Estimates for ideal, clean interfaces

Within estimated r²SCAN+rVV10, a Nb₅Te₄ (110) [I4/m]/NaH (100) [Fm3̄m] stack (remark: this method failed a lab check: work of separation) is found to have a work of separation of 0.4 J/m².
Within estimated r²SCAN+rVV10, an InSb (111)A [F4̄3m]/Na₃Sb (0001) [P6₃/mmc] stack is found to have a work of separation of 0.71 J/m².
Within estimated r²SCAN+rVV10, a Sc (0001) coating on B-terminated MoB₂ (0001) (remark: this method has passed no lab check, and failed one on pairs that react) is found to have a work of separation of 5.38 J/m².
Pm-3m VIr3(111) on Pnma BaCO3(100) was studied in estimated r²SCAN+rVV10 (remark: this method failed a lab check: work of separation), where its work of separation equals 0.9 J/m².
Within estimated r²SCAN+rVV10, a Cu (100) [Fm3̄m]/HoHg (111) [Pm3̄m] stack is found to have a work of separation of 2.63 J/m².
a Ti₆O (0001) [P3̄1c]/GeTe (111) [Fm3̄m] stack was studied in estimated r²SCAN+rVV10 (remark: this method failed a lab check: work of separation), where its work of separation equals 2.77 J/m².
Within estimated r²SCAN+rVV10, a HfMo₂ (100) [Fd3̄m]/LuIr₂ (100) [Fd3̄m] stack is found to have a work of separation of 6.38 J/m².
Imm2 Cu2SnTe3(010) on Cmc21 WP2(010) was studied in estimated r²SCAN+rVV10, where its work of separation equals 0.55 J/m².